Rough figures, taken from calculations and perturbed at random

monoclinic HfO2 (P21/c), substitutional fluorine on the oxygen sublattice next to a vacancy on the hafnium site by approximate HSE06 (remark: v_Hf(-4) may not be converged) -> binding energy associated with F_O(+1) + v_Hf(-4) → F_O–v_Hf(-3) 1.93 eV
baddeleyite (ZrO2), 1NN complex of substitutional Ta on the Zr site with Sc on the Zr sublattice by approximate HSE06 -> reaction energy gain for Sc_Zr(0) + Ta_Zr(+1) → Sc_Zr–Ta_Zr(+1) 0.06 eV
monoclinic Ga2O3, 1NN complex of H at an interstitial site with the Zn-on-Ga substitution by approximate HSE06 -> stabilization energy of the pair in Zn_Ga(0) + H_i(+1) → Zn_Ga–H_i(+1) 0.28 eV
fluorite CaF2, interstitial H atom paired with a single F interstitial at nearest-neighbour distance by approximate HSE06 -> binding energy for all-neutral constituents 5.8 eV
silicon, Si vacancy paired with a F atom at an interstitial site by approximate HSE06 -> reaction energy gain for v_Si(0) + F_i(+1) → v_Si–F_i(+1) 2.38 eV
Si2N2O (Cmc21), substitutional B on the Si site as a nearest neighbour of one C atom in place of a host N atom by approximate HSE06 (remark: B_Si–C_N(+2) has rearranged away from the named sites; the host may rearrange around B_Si–C_N(+2); B_Si–C_N can rearrange into a lower defect) -> binding energy (attraction positive) for B_Si(+1) + C_N(+1) → B_Si–C_N(+2) 2.18 eV
4H-SiC, V_C defect and N on the C sublattice side by side by approximate HSE06 -> binding energy for all-neutral constituents 1.19 eV
bulk hexagonal BN, nearest-neighbour configuration of a vacant B site and the Be-on-B substitution by approximate HSE06 (remark: Be_B–v_B(0) can rearrange into a lower defect; Be_B–v_B(0) has rearranged away from the named sites; Be_B–v_B can rearrange into a lower defect; v_B can rearrange into a lower defect) -> charge-conserving binding energy for Be_B(0) + v_B(0) → Be_B–v_B(0) 2.45 eV